formula & symmetry & case & functional & remark & transition level above valence band (0/-1) [eV] \\
\hline
LiMgPS4 & I-4 & Mg on S's site & ML-HSE06 & further charges may be stable & 3.28 \\
ordered Ga$_{1.5}$Al$_{0.5}$O$_3$ & R$\bar{3}$, #148 & magnesium on the gallium site & ML-r²SCAN with HSE06 band edges & further charges may be stable & 1.26 \\